Surrogate-model predictions

zinc-blende ZnSe (No. 216), Zr_Zn–Cu_i pair; estimated hybrid DFT (HSE06); Eb for Zr_Zn⁰ + Cu_i⁺ → (Zr_Zn-Cu_i)⁺ (positive means attraction): 0.61 eV
zinc-blende gallium(III) arsenide (No. 216), migration of the F_As–V_As pair, q = +3; ML-estimated hybrid DFT (HSE06); migration barrier: 2.31 eV
beta-silicon nitride, Sn_Si–Cr_i pair; ML-hybrid DFT (HSE06) (remark: shallow levels aren't counted); trap level Et − Ev (0/−): 3.55 eV
rutile stannic oxide, La_Sn–Li_Sn pair; estimated hybrid DFT (HSE06) (remark: shallow levels aren't counted); trap depth Ec − Et (0/−): 1.6 eV
4H-SiC (P63mc), Al on Si's site next to F on C's site; ML-estimated hybrid DFT (HSE06); Eb for Al_Si⁻ + F_C³⁺ → (Al_Si-F_C)²⁺ (positive means attraction): 2.29 eV
alpha-aluminium oxide, In_Al–Sb_Al pair; ML-predicted hybrid DFT (HSE06); Eb for In_Al⁰ + Sb_Al²⁺ → (In_Al-Sb_Al)²⁺ (positive means attraction): 0.07 eV
alpha-quartz GeO2 (P3121), C on O's site next to F on O's site; estimated hybrid DFT (HSE06); Eb for C_O²⁺ + F_O⁺ → (C_O-F_O)³⁺ (positive means attraction): -0.7 eV
wurtzite gallium(III) nitride, Fe_i–K_i pair; ML-predicted hybrid DFT (HSE06); Eb for neutral pair from neutral constituents (positive means attraction): 0.24 eV
2H-molybdenum(IV) sulfide (No. 194), Si_S–Cu_i pair; ML-predicted hybrid DFT (HSE06); Eb for neutral pair from neutral constituents (positive means attraction): 1.44 eV
LaAlO3 (R-3c), H migration by the interstitial mechanism, rhombohedral, charge +1; ML-predicted DFT (r2SCAN); migration barrier: 0.5 eV
zinc-blende gallium antimonide (No. 216), Hf_i migration, q = +1; ML-predicted hybrid DFT (HSE06); migration barrier: 1.67 eV
α-quartz silicon dioxide, Cr_i–K_i pair; estimated hybrid DFT (HSE06) (remark: shallow levels aren't counted); trap depth Ec − Et (3+/2+): 6 eV
monoclinic hafnium dioxide, Fe_Hf–Ta_Hf pair; surrogate hybrid DFT (HSE06); Eb for Fe_Hf⁻ + Ta_Hf⁺ → (Fe_Hf-Ta_Hf)⁰ (positive means attraction): 0.29 eV
IGZO (InGaZnO4) (No. 10), Ca_Ga–Mn_i pair, modeled as an ordered alloy; estimated hybrid DFT (HSE06); Eb for Ca_Ga⁻ + Mn_i³⁺ → (Ca_Ga-Mn_i)²⁺ (positive means attraction): 1.51 eV
diamond cubic silicon, P_Si–Mn_i pair; ML-predicted hybrid DFT (HSE06) (remark: shallow levels aren't counted); trap level Et − Ev (+/0): 0.87 eV
baddeleyite (zirconium oxide), Ba_Zr–Ti_Zr pair; estimated hybrid DFT (HSE06) (remark: shallow levels aren't counted); trap level Et − Ev (2−/3−): 4.38 eV
cubic Y2O3 (Ia-3), Hf on Y's site next to interstitial Fe; ML-estimated hybrid DFT (HSE06); Eb for Hf_Y⁺ + Fe_i³⁺ → (Hf_Y-Fe_i)⁴⁺ (positive means attraction): -0.72 eV
cubic CeO2, Ge on Ce's site next to Mo on Ce's site; ML-hybrid DFT (HSE06); Eb for Ge_Ce⁰ + Mo_Ce²⁺ → (Ge_Ce-Mo_Ce)²⁺ (positive means attraction): 0.49 eV
cubic zinc telluride, Lu_Zn–O_Te pair; ML-predicted hybrid DFT (HSE06); Eb for Lu_Zn⁻ + O_Te⁰ → (Lu_Zn-O_Te)⁻ (positive means attraction): 0.77 eV
zinc-blende InP (F-43m), Li on In's site next to Sn on In's site; ML-predicted hybrid DFT (HSE06); Eb for Li_In²⁻ + Sn_In⁺ → (Li_In-Sn_In)⁻ (positive means attraction): 0.6 eV
w-aluminum nitride, Cd_Al–Hf_Al pair; surrogate hybrid DFT (HSE06) (remark: shallow levels aren't counted); trap depth Ec − Et (0/−): 0.26 eV
rock-salt zirconium mononitride (No. 225), migration of the Cd_N–V_N pair; estimated DFT (r2SCAN); migration barrier: 3.78 eV
rutile titania (No. 136), Sb_Ti–N_i pair; estimated hybrid DFT (HSE06) (remark: shallow levels aren't counted); trap level Et − Ev (0/−): 3.07 eV
h-boron nitride, B_N–Na_B pair; ML-hybrid DFT (HSE06) (remark: shallow levels aren't counted); trap level Et − Ev (3+/2+): 0.4 eV
zinc-blende SiGe, Ag_Si–Li_i pair, modeled as an ordered alloy; surrogate hybrid DFT (HSE06); Eb for Ag_Si²⁻ + Li_i⁺ → (Ag_Si-Li_i)⁻ (positive means attraction): 0.94 eV
rock-salt titanium monocarbide (No. 225), migration of the Cd_Ti–V_Ti pair; ML-predicted DFT (r2SCAN); migration barrier: 4.95 eV
La2O3 (P-3m1), S migration by the interstitial mechanism, hexagonal, charge 0; ML-estimated hybrid DFT (HSE06); migration barrier: 0.97 eV
diamond (carbon), B_C–H_C pair; surrogate hybrid DFT (HSE06); Eb for B_C⁻ + H_C⁻ → (B_C-H_C)²⁻ (positive means attraction): -0.31 eV